compound	symmetry	method	estimated band gap [eV]
As2SeS2	P21/c	ML-G0W0 with spin-orbit coupling	2.0